According to ML-r²SCAN, Fe5Co4Bi6Pt3W [P4/mmm] has a plasma frequency of 3.44 eV.